The numbers that follow are not calculations or measurements: all are machine-learned estimates of what the specified method would give. Some random noise has been added.

Applied to the nearest-neighbour pair of the C interstitial and the Li_Si substitutional defect in SiGe, ordered as zinc blende (the real alloy is random), ML-HSE06 gives the binding energy (neutral pair relative to its separate neutral parts, positive if bound) as about 2.2 eV.
[ML-HSE06] The pair binding energy (neutral charge states, negative if unbound) for one Au atom in an interstitial position adjacent to substitutional Pd in germanium is about 1.06 eV.
The table lists the ML-HSE06 neutral-interstitial binding energy for a cluster of three Bi substituted next to a vacancy in silicon with the O interstitial attached as 1.6 eV.
For the interstitial binding energy (relative to the existing neutral cluster and a distant neutral interstitial, positive if bound) of Ge (Fd-3m) containing one Ni atom in an interstitial position attached to a vacancy whose nearest neighbours include one Mg, ML-HSE06 yields 1.9 eV.
Method: ML-HSE06; property: overall binding energy; structure: the vacancy-dopant cluster GeIn2V in Si (Fd-3m) (remark: all defects neutral); value: 4.04 eV.
In the ML-HSE06 description of one Nb atom in an interstitial position trapped by the dopant-decorated vacancy AsV in silicon, the capture energy (drop in energy on adding one neutral interstitial to the neutral cluster) is 2.7 eV.
ML-HSE06 pairwise binding energy for the W_Ge substitutional defect and an extra Pt atom between lattice sites in adjacent positions in the Ge (Fd-3m) lattice (remark: all defects neutral): 1.56 eV.
Here the defect binding energy (pair and separate parts all uncharged, positive means bound) for substitutional Ru in the first coordination shell of the Al-on-Ge substitution in germanium is given by ML-HSE06 as 0.2 eV.
Evaluating the binding energy (separated minus paired, all defects neutral) for a complex of the Li-on-Ge substitution and vanadium at a site normally held by Ge at nearest-neighbour separation in SiGe with ML-HSE06 gives 1.41 eV.
Density functional theory with ML-HSE06 puts the pair binding energy (energy of the isolated neutral defects minus that of the neutral pair) for the first-neighbour pair formed by W at an interstitial site and an extra Cu atom between lattice sites in Ge at 0.9 eV.
For a substitutional Nb atom in the first coordination shell of the O interstitial in silicon (remark: all defects neutral), we find the ML-HSE06 pair binding energy to be 1.47 eV.
Checked the ML-HSE06 defect-pair binding energy for a complex of a single C interstitial and the Sn_Si substitutional defect at nearest-neighbour separation in Si (remark: all defects neutral) and got 0.6 eV.
For the neutral-pair binding energy for an interstitial Na atom next to Zn at an interstitial site in Ge (Fd-3m), the ML-HSE06 value is 0.7 eV.
Within the ML-HSE06 approximation, the neutral-state binding energy for the first-neighbour pair formed by the Ag-on-Ge substitution and Na at an interstitial site in SiGe, ordered as zinc blende (the real alloy is random) takes the value about 1.6 eV.
Here the pair binding energy (neutral charge states, negative if unbound) for a pair of adjacent defects in germanium comprising a single Fe interstitial and Ni at a site normally held by Ge is given by ML-HSE06 as about 1.8 eV.
